formula	space group	theory	result
CsRbSr₂P₂	P3m1	ML-r2SCAN	ε_elec from r2SCAN 5.39
lutetium pyrosilicate	Fd-3m	ML-r2SCAN	ε_elec from r2SCAN 3.82
BaCuScTe₂Se	Cmcm	ML-r²SCAN and r²SCAN+rVV10	high-frequency dielectric constant ε_∞ 9.1
lithium metathiogermanate	Cmc2₁	ML-r2SCAN	ε_elec from r2SCAN 4.36
Rb₂CdSrF₆	P4/mmm	ML-r2SCAN	ε_elec from r2SCAN 2.14
Na₃Sr₂PaO₆	C2/m	ML-r2SCAN	high-frequency dielectric constant ε_∞ 3.21
SrCa₂O₃	Cc	ML-r2SCAN	ε_elec from r2SCAN 3.45
BiMgSiF₉	P-42₁c	ML-r2SCAN	high-frequency dielectric constant ε_∞ 2.30